ordered K0.5Rb1.5AlSbO4 (P42/nnm, no. 134); ML-DFT-r2SCAN; high-frequency dielectric constant ε_∞ (r2SCAN) 3.0
crystalline WZr/amorphous hafnium silicate; ML-DFT-r2SCAN (remark: a learned potential made the glass); work of separation W_sep without relaxation 2.8 J/m²